Machine-learning estimates, not calculations

| compound | space group | case | theory | remark | result |
|---|---|---|---|---|---|
| hexagonal GeO2 | - | nearest-neighbor P_{O}–C_{O} pair | ML-HSE06 | shallow levels aren't counted | (1+/0) defect level above the top of the valence band 3.37 eV |
| HfZrO4 | Pc, #7 | nearest-neighbor Zn_{Zr}–Mn_{Zr} pair, chemically ordered alloy | ML-estimated HSE06 | shallow levels aren't counted | (1−/2−) defect level above the top of the valence band 1.62 eV |
| cubic In2O3 | - | nearest-neighbor Ta_{In}–S_{O} pair | ML-predicted HSE06 | shallow levels aren't counted | (4+/2+) defect level above the top of the valence band 1.01 eV |
| rutile SnO2 | P42/mnm | In on Sn's site next to interstitial Co | ML-HSE06 | shallow levels aren't counted | (1+/0) defect level above the top of the valence band 2.58 eV |
| monoclinic HfO2 | P21/c, #14 | nearest-neighbor Ba_{Hf}–Ag_{Hf} pair | ML-predicted HSE06 | shallow levels aren't counted | (3−/4−) defect level above the top of the valence band 2.63 eV |
| zinc-blende GaAs | F-43m, #216 | nearest-neighbor Zn_{Ga}–Fe_{Ga} pair | ML-predicted HSE06 | shallow levels aren't counted | (1−/2−) defect level above the top of the valence band 0.81 eV |
| zinc-blende ZnTe | - | nearest-neighbor V_{Zn}–Ga_{Zn} pair | surrogate HSE06 | shallow levels aren't counted | (1+/0) defect level above the top of the valence band 0.07 eV |
| zinc-blende GaP | F-43m, #216 | nearest-neighbor V_{Ga}–Be_{Ga} pair | estimated HSE06 | shallow levels aren't counted | (2−/3−) defect level above the top of the valence band 1.08 eV |
| theta-Al2O3 | - | nearest-neighbor Cu_{i}–Na_{Al} pair | estimated HSE06 | shallow levels aren't counted | (0/1−) defect level above the top of the valence band 3.36 eV |
| c-Si | - | nearest-neighbor C_{i}–P_{Si} pair | ML-HSE06 | shallow levels aren't counted | (1+/0) defect level above the top of the valence band 0.57 eV |
| zinc-blende InP | F-43m, #216 | nearest-neighbor Y_{In}–F_{P} pair | ML-estimated HSE06 | shallow levels aren't counted | (1+/0) defect level above the top of the valence band 0.93 eV |
| monoclinic ZrO2 | P21/c | Ba on Zr's site next to Mg on Zr's site | surrogate HSE06 | shallow levels aren't counted | (2−/4−) defect level above the top of the valence band 2.48 eV |
| cubic Y2O3 | - | nearest-neighbor Zr_{Y}–Zn_{Y} pair | surrogate HSE06 | shallow levels aren't counted | (2−/3−) defect level above the top of the valence band 5.6 eV |
| wurtzite AlN | - | nearest-neighbor Ta_{Al}–Hf_{Al} pair | surrogate HSE06 | shallow levels aren't counted | (3+/2+) defect level above the top of the valence band 2.77 eV |
| InGaZnO4 | P2/m, #10 | nearest-neighbor Ta_{Zn}–Al_{Ga} pair, chemically ordered alloy | surrogate HSE06 | shallow levels aren't counted | (2+/1+) defect level above the top of the valence band 2.73 eV |
| h-BN | P63/mmc | Al on B's site next to Ge on B's site | estimated HSE06 | shallow levels aren't counted | (1+/1−) defect level above the top of the valence band 3.22 eV |
| beta-Ga2O3 | C2/m | Re on Ga's site next to a vacancy of Ga | ML-HSE06 | shallow levels aren't counted | (3+/2+) defect level above the top of the valence band 0.36 eV |
| 4H-SiC | - | nearest-neighbor Mg_{C}–B_{C} pair | ML-estimated HSE06 | shallow levels aren't counted | (2−/3−) defect level above the top of the valence band 2.77 eV |
| β-Si3N4 | P63/m | vacancy of Si next to interstitial Cr | surrogate HSE06 | shallow levels aren't counted | (1+/0) defect level above the top of the valence band 0.88 eV |
| diamond-cubic Ge | Fd-3m, #227 | nearest-neighbor Zn_{Ge}–Zn_{Ge} pair | ML-predicted HSE06 | shallow levels aren't counted | (2−/3−) defect level above the top of the valence band 0.49 eV |
| alpha-quartz SiO2 | - | nearest-neighbor N_{i}–F_{O} pair | estimated HSE06 | shallow levels aren't counted | (0/2−) defect level above the top of the valence band 7.14 eV |
| zinc-blende SiGe | F-43m | Y on Si's site next to interstitial Cr, an ordered alloy | ML-predicted HSE06 | shallow levels aren't counted | (0/1−) defect level above the top of the valence band 1.07 eV |
| 2H-MoS2 | P63/mmc, #194 | nearest-neighbor Fe_{Mo}–C_{S} pair | surrogate HSE06 | shallow levels aren't counted | (0/1−) defect level above the top of the valence band 0.72 eV |
| zinc-blende AlAs | F-43m, #216 | nearest-neighbor Ti_{Al}–Ga_{Al} pair | surrogate HSE06 | shallow levels aren't counted | (0/1−) defect level above the top of the valence band 1.98 eV |
| HfSiO4 | I41/amd | Na on Hf's site next to Na on Si's site | ML-estimated HSE06 | shallow levels aren't counted | (1+/0) defect level above the top of the valence band 0.71 eV |
| alpha-GaN | - | nearest-neighbor F_{N}–C_{N} pair | estimated HSE06 | shallow levels aren't counted | (1+/1−) defect level above the top of the valence band 3.03 eV |
| rock-salt MgO | - | nearest-neighbor Cu_{i}–N_{O} pair | ML-HSE06 | shallow levels aren't counted | (2+/1+) defect level above the top of the valence band 1.15 eV |
| 2H-WSe2 | - | nearest-neighbor F_{i}–Sb_{W} pair | ML-predicted HSE06 | shallow levels aren't counted | (1−/2−) defect level above the top of the valence band 0.27 eV |
| zincite (ZnO) | - | nearest-neighbor Fe_{i}–V_{Zn} pair | ML-HSE06 | shallow levels aren't counted | (2+/1+) defect level above the top of the valence band 0.24 eV |
| α-BeO | - | nearest-neighbor V_{Be}–Ta_{Be} pair | ML-predicted HSE06 | shallow levels aren't counted | (0/1−) defect level above the top of the valence band 5.23 eV |
| zinc-blende BAs | - | nearest-neighbor Nb_{B}–Cd_{B} pair | estimated HSE06 | shallow levels aren't counted | (1+/0) defect level above the top of the valence band 0.89 eV |
| 2H-WS2 | - | nearest-neighbor V_{W}–Ga_{W} pair | ML-predicted HSE06 | shallow levels aren't counted | (2−/3−) defect level above the top of the valence band 0.92 eV |